Rough figures, taken from calculations and perturbed at random

{"formula": "2H-MoS2", "sg": "P63/mmc", "case": "N on S's site next to W on Mo's site", "xc": "approximate hybrid DFT (HSE06)", "complex binding energy for EF at midgap (positive means attraction) [eV]": 0.03}
{"formula": "monoclinic HfO2", "sg": "#14", "case": "Ba substitutional on Hf complexed with a F substitutional on O", "xc": "approximate hybrid DFT (HSE06)", "complex binding energy for Ba_Hf²⁻ + F_O⁺ -> (Ba_Hf-F_O)⁻ (positive means attraction) [eV]": 1.09}
{"formula": "alpha-Al2O3", "case": "C substitutional on Al complexed with a H interstitial defect", "xc": "approximate hybrid DFT (HSE06)", "remark": "C_Al–H_i(+2) may not be converged", "complex binding energy for C_Al⁺ + H_i⁺ -> (C_Al-H_i)²⁺ (positive means attraction) [eV]": 0.91}
{"formula": "HfZrO4", "sg": "Pc", "case": "F on O's site next to Sc on Hf's site, an ordered alloy", "xc": "approximate hybrid DFT (HSE06)", "complex binding energy for neutral pair from neutral constituents (positive means attraction) [eV]": 4.68}